Estimates from a network trained on simulations (not calculations).

At the ML-r2SCAN meta-GGA level, MgGa4Al2 (Cmcm) shows an ε_2 at 633 nm of 42.

According to ML-r2SCAN meta-GGA, TmOsB2 (Pnma) has an ε_2 at 633 nm of 20.

According to ML-r2SCAN meta-GGA, Ti2FeZn2 (I4_1/amd) has an ε_2 at 633 nm of 26.

According to ML-r2SCAN meta-GGA, Mg2PdIn (P4/mmm) has an ε_2 at 633 nm of 14.